Values estimated by a neural network for possibly hypothetical materials.

We ran ML-r2SCAN meta-GGA on SrCdV2O7 in I4/mmm and found that its mean phonon frequency is 363 cm-1.
We ran ML-r2SCAN+U on trigonal barium iron platinum oxide (Ba2FePtO6) in #147 and found that its mean phonon frequency is 282 cm-1.
When orthorhombic plutonium molybdenum oxide (PuMoO5) in #54 is calculated with ML-r2SCAN+U, the mean phonon frequency is 351 cm-1.
When tetragonal rubidium aluminum copper oxide (Rb3Al4CuO9) in #88 is calculated with ML-r2SCAN meta-GGA, the mean phonon frequency is 392 cm-1.
We ran ML-r2SCAN meta-GGA on cubic intermetallic ScAl7 in #225 and found that its mean phonon frequency is 229 cm-1.
We ran ML-r2SCAN meta-GGA on monoclinic intermetallic ScPdAl2 in #10 and found that its mean phonon frequency is 211 cm-1.
We ran ML-r2SCAN+rVV10 on Sr2Te3 in C2/m and found that its mean phonon frequency is 92 cm-1.
We ran ML-r2SCAN+rVV10 on monoclinic Sr2Bi2O2S3 in #12 and found that its mean phonon frequency is 194 cm-1.